Approximate values: calculated results with some random noise added.

Going by approximate r2SCAN+rVV10, the unrelaxed separation energy per unit area for ML SnSe₂/Cd (101̄0) should be about 0.63 J/m².
When Ni migration by the interstitial mechanism in BAs (F-43m, zinc-blende, charge 0) is treated with approximate r2SCAN, the migration barrier for 3D percolation is 0.67 eV.
Checked the approximate r2SCAN lowest total energy found for defects 4.63 Å apart minus that of the nearest pair in the -2 charge state for C on O's site next to Ti on Zr's site in monoclinic ZrO2 (P21/c) and got about 0.43 eV.
For the Lu_Hf-Sr_Hf associate in baddeleyite-type HfO₂ (remark: the host may rearrange around Lu_Hf–Sr_Hf(0); the host may rearrange around Lu_Hf–Sr_Hf(-1)), the charge-state transition level (0/-) under the CBM at the approximate HSE06 level of theory is 5.17 eV.
